compound; space group; case; method; remark; result
(0001)-oriented intermetallic Sr5Y5Sn7 surface; P-31m; -; an ML model of the study of adsorption in HSE06+D4 (starting from r2SCAN's structures); -; adsorption energy of oxygen from HSE06 with the D4 dispersion correction -1.76 eV
Fr2MnF6 (francium manganese fluoride); Fm-3m; -; ML-r2SCAN+U; -; hole effective mass 15.2 m₀
intermetallic Y3Ga6FeNi6; P4/mmm; -; ML-r2SCAN; -; plasma energy ħω_p 3.33 eV
NbCrN/diamond(001) Schottky contact; -; -; ML-r2SCAN; -; interface energy E_int 3.22 J/m^2
In3MoO7 (indium molybdenum oxide); P2_1; -; ML-r2SCAN+U; -; B0 169 GPa
Li2TaNbO6; Cm; C on O's site; ML-r2SCAN with HSE06 band edges; further charges may be stable; (0/+1) donor level above the valence band 3.33 eV
Y(0001) on SnO2(101) (rutile structure); -; -; ML-r2SCAN+rVV10 with HSE06 band edges; -; n-type barrier height -0.35 eV
monolayer MoSSe (S side down) on HfSiS; -; -; ML-r2SCAN+rVV10; -; work of adhesion W_adh for rigid separation 0.30 J/m^2
Cd3 Li1 Na2 Nb3 O18 Sr6; P2_1/m; -; ML-r2SCAN; -; r2SCAN high-frequency relative permittivity 4.05
CsLiMgH4 (cesium lithium magnesium hydride); P4/nmm; -; ML-r2SCAN; -; estimated bandgap energy 3.39 eV
a-Hf–Si–Al–O (28.3 at.% Hf, 3 at.% Si, 2.4 at.% Al and 66.3 at.% O); -; -; ML-r2SCAN; a learned potential made the glass; static dielectric constant 16.7
intermetallic Ti7SnAl24; P4mm; -; ML-r2SCAN; -; B0 112 GPa
F3 O6 P3; R3m; -; ML-r2SCAN+rVV10; -; hole effective mass 4.2 m₀
Sr2SiS4; Pnma; Si on Sr's site; ML-DD-RSH-CAM; further charges may be stable; (0/+1) donor level above the valence band 2.25 eV
LaCuO2 (lanthanum copper oxide); Pa-3; -; ML-r2SCAN+U and HSE06; -; static εr 13.5
Cl1 Cs1 Li6 O8 P2; C2/c; -; ML-r2SCAN; -; formation energy -2.51 eV/atom
Zr; P6_3/mmc; dilute-limit Ge incorporation; ML-r2SCAN; -; dissolution energy from the elemental solute -1.07 eV
Pb5Cu2Fe2O12; P4/mcc; -; ML-r2SCAN; -; modulus of rigidity (G) 41.2 GPa
Mg2 O9 Se9 Sr6 Ta4; P-1; T/K = 300; ML-r2SCAN; -; lattice thermal conductivity without isotope scattering 2.06 W/(m·K)
Al1 Se3 Si1; P-31m; As on the Se site (AsSe); ML-HSE06; further charges may be stable; acceptor ionization energy (-1/0) 1.04 eV
Mg2CuAu3; Cmmm; -; ML-r2SCAN; -; formation energy -0.43 eV/atom
a-AgAsSe (atomic ratio Ag:As:Se = 7:37:56); -; -; ML-r2SCAN+rVV10; a learned potential made the glass; mass density 4.83 g/cm3
Al4 Cu1 H3 O8; P-6m2; -; ML-r2SCAN; -; hole effective mass 6.7 m₀
PbTiO3/K0.5Ag0.5Ta0.75Sb0.25O3, pseudomorphic on SrZr0.75Sn0.25O3(001); -; -; an ML model of a dielectric-dependent hybrid with spin–orbit coupling; this method failed a lab check; Ec(K0.5Ag0.5Ta0.75Sb0.25O3) - Ec(PbTiO3) 0.42 eV
P42/mnm SnO2(100) on Pna21 MgGeN2(010); -; -; ML-r2SCAN+rVV10 with HSE06 band edges; -; Ev(SnO2) - Ev(MgGeN2) -0.98 eV
a-Zn–W–In–O (23.9 at.% Zn, 9.4 at.% W, 5.9 at.% In and 60.9 at.% O); -; -; ML-r2SCAN+rVV10; a learned potential made the glass; mass density 6.26 g/cm3
I4/mmm WSi2(001) on P63/mmc CuAlO2(10-10); -; -; ML-r2SCAN+rVV10 with HSE06 band edges; this method failed a lab check; n-type barrier height 1.43 eV
As4 In2 Rb2 S9; Cmcm; -; ML-r2SCAN+rVV10 and PBEsol+U; -; high-frequency dielectric constant 6.25
amorphous Mg65Sb35 oxynitride with 40% N; -; -; ML-r2SCAN; a learned potential made the glass; formation energy per atom (ΔEf) -1.70 eV/atom
VCo2Ga/α-Ga2O3(0001) Schottky contact; -; -; ML-r2SCAN with HSE06 band edges; this method failed a lab check; n-type barrier height 0.68 eV
Na1 O28 S1 Ti7 V7; P1; -; ML-HSE06; -; high-frequency dielectric constant 4.41
Cs1 F1 Se2 Th1; Cm; V_F migration, ion charge: -1, path: the easiest; ML-r2SCAN+rVV10 on a learned potential's paths; -; migration barrier 0.92 eV